Learned estimates of DFT results for possibly hypothetical materials (not first-principles results)

Q: What does ML-r2SCAN meta-GGA give for triclinic TaPt7S2 in P1, no. 1?
A: The energy of formation is -0.42 eV/atom.

Task: estimate the ML-r2SCAN with hybrid band edges result for GaN with an a-B0.6In0.4O1.5 overlayer (remark: a learned potential made the glass; this method failed a lab check).
Answer: electron barrier 0.62 eV

Q: What does ML-HSE06 + spin-orbit coupling give for the junction between Al0.125Ga0.875As0.375Sb0.625 and Ge0.875Sn0.125, (001) orientation, at the in-plane lattice constant of In0.5625Ga0.4375As (remark: this method failed a lab check)?
A: The electron barrier from the first layer into the second is -0.53 eV.

Q: What does ML-DFT (PBEsol) give for a neutral O vacancy defect in monoclinic CsTh2(AsO4)3 in C2/c, no. 15 (O-rich growth conditions)?
A: The defect formation energy is 2.14 eV.

Q: What does ML-r2SCAN meta-GGA give for a neutral Ca vacancy in BaCaTi2O6 in P4/mmm (Ca-rich)?
A: The defect formation energy is 9.06 eV.

Q: What does ML-r2SCAN+rVV10 give for orthorhombic KAgCuNbSe4 in Ama2, no. 40 (remark: without LO-TO splitting)?
A: The top optical phonon is 317 cm-1.

Task: estimate the ML-r2SCAN meta-GGA result for a neutral Zr vacancy defect in triclinic Mg2Zr3Ni3Ag15 in P1, no. 1 (Zr-rich growth conditions).
Answer: defect formation energy 2.08 eV

Q: What does ML-RPBE give for a (210)-oriented surface of orthorhombic CeMgGe in Pnma, no. 62?
A: The adsorption energy of N by RPBE is -1.33 eV.